Machine-learning estimates, not calculations

monoclinic HfO2, rhenium atom occupying a hafnium site next to an extra, interstitial copper atom by ML-HSE06 → association energy for Re_Hf(-1) + Cu_i(+1) → Re_Hf–Cu_i(0) 1.06 eV
Ga2O3, Pd interstitial in charge state +2, β-phase by ML-predicted r2SCAN → migration barrier 0.87 eV